Machine-learning estimates (not first-principles results)

Rb2Nb6Al2CN (Amm2), (111) surface by ML-r2SCAN -> work function φ 2.7 eV